Estimates, from a fitted model

For each compound: ML-estimated atomic volume [Å³ per atom]; ML-estimated bulk modulus [GPa]; ML-estimated formation enthalpy [eV/at.]; ML-estimated heat conductivity [W/m·K]
AlCl₄N₂Sb: 26.0, 11, -0.84, 1.30
titanium copper telluride (Ti₂CuTe₄): 24.8, 52, -0.68, 1.53
NbGeS₀.₄Te₀.₆: 19.68, 63, -0.63, 6.6
lanthanum aluminum cobalt sulfide (LaAlCo₂S₅): 18.67, 70, -1.26, 1.42
CaGeSn: 25.9, 46, -0.51, 16.6
thallium platinum fluoride (Tl₂PtF₆) (Fm-3m): 16.63, 25, -1.76, 0.79
Ag₂SbH₉C₂N₂O₃: 10.53, 20, -0.43, 0.75
potassium rubidium oxide (K₀.₂₅Rb₀.₇₅O₂): 20.2, 21, -0.96, 1.00